Estimates for ideal, clean interfaces

Q: What does estimated r2SCAN+rVV10 give for Pm-3m TbMg(111) on Im-3m Fe(110)?
A: The ideal work of separation (W_sep) is 2.97 J m⁻².

Q: What does estimated r2SCAN+rVV10 give for an orthorhombic Cu₃Ge(100)/cubic InSb(111)A stack (remark: this method failed a lab check: work of separation)?
A: The ideal work of separation (W_sep) is 1.17 J m⁻².

Task: estimate the estimated r2SCAN+rVV10 result for Ag(001) on Li2CO3(001) (zabuyelite structure) (remark: this method failed a lab check: a work of adhesion's change between two substrates).
Answer: separation work 0.41 J m⁻²

Task: estimate the estimated r2SCAN+rVV10 result for a tetragonal AgAlTe₂(110)/cubic TaRuSb(110) stack.
Answer: ideal work of separation (W_sep) 1.86 J m⁻²

Q: What does estimated r2SCAN+rVV10 give for Fd-3m ZrW2(100) on C2/m Ni3Sn4(001)?
A: The ideal work of separation (W_sep) is 3.41 J m⁻².